Cl6Cr is associated with an ML-estimated hardness of 0.98 GPa.